Surrogate-model predictions

[ML-HSE06 hybrid DFT] ordered Hf0.5Zr0.5O2 (Pc), nearest-neighbor La(Zr)–V(Hf) pair, ordered alloy: binding energy (positive if they attract) (La_Zr(-1) + v_Hf(-2) → La_Zr–v_Hf(-3)) = 0.61 eV